These calculated values have been blurred a little, so none is exact.

In the case of O at an interstitial site adjacent to a Ge substitutional on Si in β-N$_{4}$Si$_{3}$ (P6$_{3}$/m, No. 176), the pairing energy for neutral pair from neutral constituents (positive means attraction) from approximate HSE06 hybrid DFT is -0.5 eV.
For Ca on Ga's site next to Ti on Ga's site in β-Ga2O3 (C2/m), the donor ionization energy (+1/0) at the approximate HSE06 hybrid DFT level of theory is about 4.14 eV.
Our approximate r²SCAN with HSE06 band edges estimate of the p-type Schottky barrier for a NiZn/GaAs(100) Schottky junction (remark: this method failed its lab check) is about 0.86 eV.
The approximate r²SCAN+rVV10 with HSE06 band edges number for the valence band lineup (WTeSe measured from Mo$_{0.75}$W$_{0.25}$S$_{2}$) of a vertical W$_{0.25}$Mo$_{0.75}$S$_{2}$/WTeSe heterostructure of monolayers (remark: this method failed a lab check: barrier for holes) is 1.17 eV.
In the case of cubic V$_{3}$Sb(100) with a fcc Cu(100) overlayer, the work of separation W$_{sep}$ from approximate r²SCAN+rVV10 is about 3.13 J m-2.
System: GaAs0.0625P0.9375/In0.3125Al0.5625Ga0.125P on AlP(001); functional: approximate HSE06+SOC; valence band lineup (GaAs$_{0.0625}$P$_{0.9375}$ measured from In$_{0.3125}$Al$_{0.5625}$Ga$_{0.125}$P): about 0.28 eV.
For carbon in iridium at 900 K, approximate r2SCAN meta-GGA gives the segregation energy at the most favorable site as about -1.5 eV.
